Estimates, from a fitted model

Q: What is the ML-estimated Young's modulus of NaGa$_{0.59}$Sn$_{0.41}$?
A: 32 gigapascals.
Q: What is the ML-estimated enthalpy of formation of K$_2$LiTl$_2$Cl$_9$?
A: -1.41 eV/atom.
Q: What is the ML-estimated E_g of HfO$_6$ (Pm$\bar{3}$m)?
A: 3.00 eV.
Q: What is the ML-estimated Debye temperature of KGaTe$_2$?
A: 160 K.
Q: What is the ML-estimated E_g of SbSeBr$_{0.95}$P$_{0.05}$?
A: 2.10 eV.
Q: What is the ML-estimated high-frequency dielectric constant of GeC (P63mc)?
A: 7.0.
Q: What is the ML-estimated volume modulus of Ca2Si3?
A: 65 gigapascals.
Q: What is the ML-estimated thermal conductivity of Ni0.81Zn0.19Fe2O4 (Fd-3m)?
A: 7.6 W/(m K).
Q: What is the ML-estimated E_g of H$_2$AuC$_3$SNI$_3$?
A: 1.69 eV.
Q: What is the ML-estimated highest zone-centre phonon frequency of K$_2$PtSi$_2$?
A: 679 cm⁻¹.
Q: What is the ML-estimated Debye temperature of Mo$_5$P$_3$?
A: 399 K.
Q: What is the ML-estimated highest zone-centre phonon frequency of CsNb(GeO$_3$)$_3$?
A: 999 cm⁻¹.